ML-r2SCAN+U gives the (1 1 0) surface of manganese(II) niobate [C2/m, #12] a surface energy of 0.85 J/m².
ML-r²SCAN predicts that La18Ti5Mo3Co2 [P-6m2] has a predicted band gap of 0.00 eV.
ML-r²SCAN gives amorphous Ta59Ge24Sb17 oxide (remark: a learned potential made the glass) a static dielectric constant of 14.4.
ML-r²SCAN predicts that the barium cerium oxide Ba₂CeO₄ [I4/mmm, #139] has an electron effective mass of 26.2 electron masses.
ML-HSE06 + SOC predicts that the Ga₀.₀₆₂₅In₀.₉₃₇₅As/In₀.₉₃₇₅Ga₀.₀₆₂₅As₀.₅P₀.₅ heterojunction grown on GaSb(001) (remark: this method failed a lab check) has a hole barrier from the first layer into the second of 0.10 eV.
ML-r2SCAN+rVV10 predicts that the calcium tin arsenide Ca₄SnAs₄ [P4̄2₁c, #114] has a hole mass of 0.64 m_e.
ML-r²SCAN predicts that IrGaSi2 [Cmce] has a shear modulus of 86 GPa.
ML-r²SCAN gives Ba3Ag on amorphous SiO2 (remark: a learned potential made the glass) a unrelaxed work of separation of 2.73 J/m².